Estimated by a model fitted to DFT

We ran estimated HSE06 on La incorporated on the Hf sublattice paired with interstitial Be in hafnium(IV) oxide (HfO2) [Pca2_1] (remark: shallow levels aren't counted) and found that its transition level ε(2+/1+) measured from the VBM is 0.45 eV.